To the reader: each result here is what a machine-learned model estimates the named functional would give, not a calculation or measurement. Some random noise has been added.

For the work of adhesion (energy per area to part the interface into relaxed surfaces, leaving the impurity where the energy is lower) of β-gallia-type Ga2O3(100) coated with Bi(0001), with 1.3e15 N atoms per square centimetre at the boundary (remark: not checked against measurements), estimated r2SCAN yields about 0.0 J/m2.
The estimated r2SCAN prediction for the interfacial work of separation of Ta2O5(100) (B-type pentoxide structure) coated with Ta(110), with O at a coverage of 1/3 ML at the boundary (remark: not checked against measurements) is 1.28 J/m².
The estimated r2SCAN+rVV10 value of the relaxed interfacial work of separation for CuAu(101) on tugarinovite-type MoO2(-101) with Cl at 12.9 atoms per nm² trapped beneath the film (remark: this method has passed no lab check, and failed one on pairs that react) is 1.5 J/m2.
In estimated r2SCAN, the relaxed separation work (lower of the values for leaving the impurity on the film or on the substrate) associated with Ag(001) bonded to bixbyite-type Sc2O3(110) with 1/4 ML of H in between (remark: not checked against measurements) is about 0.7 J/m2.
Within the estimated r2SCAN approximation, the relaxed separation work (lower of the values for leaving the impurity on the film or on the substrate) for Sn(100) bonded to NbN(001) (rock salt structure) with 5.2 atoms of Al per square nanometre in between (remark: not checked against measurements) takes the value about 1.0 J/m2.
